Surrogate-model predictions for known or invented materials.

We ran ML-HSE06 on C1 Ge1 S6 Si2 (Cm) and found that its predicted smallest direct band-gap energy Eg,dir is 2.84 eV. When Ca2HfVO6 (C2/m) (at 300 K) is calculated with ML-r2SCAN, the phonon thermal conductivity for a grain size of 100 nm is 3.80 W/mK.